ML-r²SCAN gives Ga2MnTi6 (P-62m) a bulk modulus of 114 GPa.
ML-r²SCAN gives the As_Co + Co_As antisite pair in Co8As7N (F-43m) (charge: 0) an energy to exchange two nearby atoms of 3.04 eV.
ML-r²SCAN predicts that the (10-10) surface of CoP (P63/mmc) has a work function of 5.25 eV.
an ML model of an optimally tuned hybrid with spin-orbit coupling gives BiAgLi5CsCl10 (P-1) an estimated band gap of 5.39 eV.
ML-HSE predicts that Sr2BaSbAs (P321) has an estimated band gap of 1.46 eV.
ML-r2SCAN+rVV10 gives monolayer Bi2Se3 on Al(100) a unrelaxed work of separation of 0.55 J/m².
ML-r²SCAN gives AlNbZn (P4/nmm) a plasma frequency of 3.71 eV.
ML-r2SCAN+rVV10 gives melt-quenched amorphous Ge–Te–S (34 at.% Ge, 38 at.% Te and 28 at.% S) (remark: a learned potential made the glass) a density of 4.45 g/cm³.
ML-r²SCAN gives the Au_Rh + Rh_Au antisite pair in Au4RhBa (Pmma) (charge: 0) an energy to exchange two nearby atoms of 0.13 eV.
ML-r2SCAN+rVV10 with HSE06 band edges predicts that Na2O(110) covered by c-BN(110), fit 2 has a valence offset (film less substrate) of 0.95 eV.
ML-BEEF-vdW, on RPBE's structures predicts that the (100) surface of SnAg2Se2S (Cmc21) has an adsorption energy of O by BEEF-vdW of 2.10 eV.
ML-r²SCAN gives the (011) surface of GaGdOS2 (Pbcm) (from the bulk band edges) an ionization potential of 5.94 eV.
ML-r2SCAN+rVV10 gives melt-quenched amorphous Sb–Te (29 at.% Sb and 71 at.% Te) (remark: a learned potential made the glass) a density of 5.89 g/cm³.
ML-r2SCAN+rVV10 with HSE06 band edges predicts that an Al atom occupying a Sb lattice site in SbI3 (R-3) (remark: further charges may be stable) has a transition level above valence band (0/-1) of 2.45 eV.
ML-r2SCANh gives Cr2NiO7 (P21/c) an electronic permittivity of 3.60.
an ML model of the study of a defect (r2SCAN+rVV10, against HSE06's band edges) gives a Cl atom occupying an O lattice site in PtO2 (P-3m1) (remark: further charges may be stable) a defect's formation energy in mid-gap, under the growth that favours it of 2.73 eV.